Estimated by a model fitted to DFT

A complex of C in place of one O atom and W substituting for Hf in polar orthorhombic HfO2 was studied in surrogate HSE06, where its charge-neutral pair binding energy equals 3.14 eV. Within ML-predicted HSE, substitutional vanadium neighboring substitutional B in Si is found to have a pairing energy for Fermi energy at mid-gap (energy cost of separating the pair) of 0.54 eV. Within ML-predicted HSE06, the first-neighbour pair formed by a single Be interstitial and one Hf atom in place of a host Ga atom in wurtzite GaN is found to have a complex binding energy, Hf_Ga(+1) + Be_i(+2) → Hf_Ga–Be_i(+3) of -0.89 eV. Within ML-predicted HSE06, a defect pair of fluorine on the silicon site and vanadium on the silicon site in 4H-SiC (P63mc) is found to have a binding energy (positive if they attract) (F_Si(-1) + vanadium_Si(-1) → F_Si–vanadium_Si(-2)) of 0.73 eV.